Machine-learning estimates, not calculations

ZrN(100) (Fm-3m)/Re(10-10) (P6_3/mmc) interface | ML-predicted r²SCAN+rVV10 | work of separation: 3.21 J/m²
Cr(111) (Im-3m)/Ta2Te3(20-1) (C2/m) interface | ML-predicted r²SCAN+rVV10 | work of separation: 1.48 J/m²
B-terminated HfB2(0001) (aluminium diboride structure)–CoAl(110) interface | ML-predicted r²SCAN+rVV10 (remark: this method has passed no lab check, and failed one on pairs that react) | work of separation: 4.53 J/m²
Ta4N5(100) (I4/m)/ScTe(10-10) (P6_3/mmc) interface | ML-predicted r²SCAN+rVV10 | work of separation: 1.62 J/m²
Y2Si2O7(111) (thortveitite structure)–CuPd(110) interface | ML-predicted r²SCAN+rVV10 (remark: this method failed a lab check: a work of adhesion's change between two substrates) | work of separation: 0.9 J/m²
RuAl(100) (Pm-3m)/B6As(10-11) (R-3m) interface | ML-predicted r²SCAN+rVV10 (remark: this method failed a lab check: work of separation) | work of separation: 4.25 J/m²
TlBiTe2(0001) (R-3m)/Th2N2Te(103) (I4/mmm) interface | ML-predicted r²SCAN+rVV10 | work of separation: 0.34 J/m²
PdAs2(100) (Pa-3)/Ga2O3(100) (C2/m) interface | ML-predicted r²SCAN+rVV10 (remark: this method failed a lab check: work of separation) | work of separation: 0.4 J/m²
Ag(111) (Fm-3m)/Yb(110) (Fm-3m) interface | ML-predicted r²SCAN+rVV10 | work of separation: 1.86 J/m²
Co2MnGe(100) (Fm-3m)/TiS2(0001) (P-3m1) interface | ML-predicted r²SCAN+rVV10 (remark: this method failed a lab check: work of separation) | work of separation: 2.1 J/m²
Ta5Si3(101) (I4/mcm)/YB6(111) (Pm-3m) interface | ML-predicted r²SCAN+rVV10 | work of separation: 3.35 J/m²
Pmmn Ag3Sn(100) on Pbcn V2C(010) | ML-predicted r²SCAN+rVV10 | work of separation: 2.5 J/m²